C$_{9}$H$_{10}$VO$_{12}$Tb (P$\bar{1}$)
functional: ML-r²SCAN+rVV10
average volume per atom: 10.06 Å^3/atom

NiFe$_{3}$O$_{5}$F (P2)
functional: ML-r²SCAN+U
predicted minimum direct energy gap: 1.97 eV

Sr2CaMoO6 (I4/m)
functional: ML-r²SCAN+U
first-moment Debye temperature: 599 K

MnGaSn (P42/mmc)
functional: ML-DFT-r2SCAN
C$_{33}$: 132 GPa